Estimates for ideal, clean interfaces

orthorhombic CaTi2O4 (001)/cubic TbHg (111) junction | ML-r2SCAN+rVV10 | work of separation 2.06 J m-2
Fm-3m Li2S(111) on Pm-3m BaSnO3(100) | ML-r2SCAN+rVV10 | work of separation 1.18 J m-2
α-V3S (110)/cubic LaRh2 (111) junction | ML-r2SCAN+rVV10 | work of separation 2.34 J m-2
orthorhombic BaPbO3 (100)/cubic NbRuSb (110) junction | ML-r2SCAN+rVV10 | work of separation 3.75 J m-2
tetragonal TiAl (001)/β-Mo2N (101) junction | ML-r2SCAN+rVV10 | work of separation 4.7 J m-2
Pb (111) in contact with rock salt-type TaC (001) | ML-r2SCAN+rVV10 (remark: this method has passed no lab check, and failed one on pairs that react) | work of separation 1.01 J m-2
orthorhombic Zr2Se (100)/TiSi2 (021) (Cmcm) junction | ML-r2SCAN+rVV10 | work of separation 2.34 J m-2
cubic Cu3Au (110)/fcc Rh (111) junction | ML-r2SCAN+rVV10 | work of separation 3.54 J m-2
P42/n Zr3Ge(100) on P63mc MoN(10-10) | ML-r2SCAN+rVV10 | work of separation 3.81 J m-2
monoclinic Ta6S (001)/orthorhombic FeAl6 (001) junction | ML-r2SCAN+rVV10 | work of separation 4.3 J m-2
Im-3m Mo(110) on Pnma IrSi(101) | ML-r2SCAN+rVV10 | work of separation 4.48 J m-2
hexagonal Dy (10-10)/tetragonal MnIr (112) junction | ML-r2SCAN+rVV10 | work of separation 3.7 J m-2
Fd-3m LiZn(110) on P4/mmm BaNb4O6(001) | ML-r2SCAN+rVV10 | work of separation 1.52 J m-2
Pm-3n Nb3Te(110) on Pca21 ZrO2(100) | ML-r2SCAN+rVV10 (remark: this method failed a lab check: work of separation) | work of separation 2.32 J m-2
L21 Co2FeAl (111)/tetragonal NbP (001) junction | ML-r2SCAN+rVV10 | work of separation 4.74 J m-2
P63/mmc Hf(0001) on P4/mmm TiAl(110) | ML-r2SCAN+rVV10 | work of separation 3.8 J m-2